| Crystal | Symmetry | Case | Functional | Specific surface energy [J/m²] |
|---|---|---|---|---|
| C15 YAl2 | - | (110) facet | ML-r²SCAN | 1.43 |
| Rb3Bi3SnS8 | R-3m | (01-12) facet | ML-r2SCAN+rVV10 | 0.36 |
| Ti2Cd | I4/mmm | (001) facet | ML-r²SCAN | 1.46 |
| Zr3Ti2Bi3N3 | P-31m | (0001) surface | ML-vdW-DF-cx | 0.15 |
| Ga37As34 | P3 | (11-20) facet | ML-r2SCAN+rVV10 | 0.88 |
| InSb15Br48 | Cm | (010) surface | ML-r2SCAN+rVV10 | 0.17 |
| Mg2GaPN4 | I-4 | (100) surface | ML-r²SCAN | 2.44 |
| NaHg2InS4 | I-42m | (102) surface | ML-r²SCAN | 0.32 |